| Compound | Symmetry | Functional | Volume [Å³ per atom] |
|---|---|---|---|
| MgO8Ra2Ta2 | #12 | ML-r²SCAN | 15.4 |
| Au9Ge3La3Ni4Pd5 | #166 | ML-r²SCAN | 17.7 |